Learned estimates of DFT results for possibly hypothetical materials (not first-principles results):

formula, space group, case, functional, remark, result
"Pnma SrHfO3(010) on Fd-3m Si(110), fit 2", -, -, ML-r²SCAN+rVV10 with HSE06 band edges, -, VBM of the film relative to the substrate -3.35 eV
Zr2Al3C4, P6_3/mmc, (10-11) surface plane, ML-r2SCAN, -, vacuum work function 3.88 eV
Cs2SeF6, P-3m1, substitutional N impurity at the Se site, ML-HSE06, further charges may be stable, ε(−1/0) − E_v 2.58 eV
CdHf2SnSe6, R3, -, ML-r²SCAN+rVV10, -, modulus of rigidity 21.5 GPa